Estimated by a model fitted to DFT

When Nb diffusing interstitially in zirconia (space group P21/c) (monoclinic, net charge +4) is calculated with ML-predicted hybrid DFT (HSE06), the migration barrier is 2.22 eV. We ran surrogate DFT (r2SCAN) on I diffusing interstitially in boron nitride (space group P63/mmc) (hexagonal, singly negative) and found that its migration barrier is 0.31 eV. When diffusion of the Ge(B)-V(B) complex in boron arsenide (space group F-43m) (zinc-blende, net charge 0) is calculated with ML-predicted DFT (r2SCAN), the migration barrier is 4.06 eV. We ran ML-DFT (r2SCAN) on diffusion of the I(O)-V(O) complex in hafnium oxide (space group Pca21) (polar orthorhombic, triply positive) and found that its migration barrier is 1.99 eV. We ran ML-predicted hybrid DFT (HSE06) on Ga diffusing interstitially in silica (space group P3221) (α-quartz, triply positive) and found that its migration barrier is 0.18 eV. When S diffusing interstitially in tin monoxide (space group P4/nmm) (tetragonal, doubly negative) is calculated with surrogate DFT (r2SCAN), the migration barrier is 0.43 eV. When Fe diffusing interstitially in titanium dioxide (space group I41/amd) (anatase, net charge 0) is calculated with ML-hybrid DFT (HSE06), the migration barrier is 0.81 eV. We ran ML-estimated DFT (r2SCAN) on Lu diffusing interstitially in alumina (space group R-3c) (corundum, singly positive) and found that its migration barrier is 2.49 eV. When B diffusing interstitially in ordered In0.5Ga0.5As (space group P-4m2) (ordered zinc-blende, singly negative) is calculated with ML-estimated DFT (r2SCAN), the migration barrier is 1.01 eV. We ran ML-DFT (r2SCAN) on Au diffusing interstitially in yttrium oxide (space group Ia-3) (bixbyite, triply positive) and found that its migration barrier is 1.6 eV.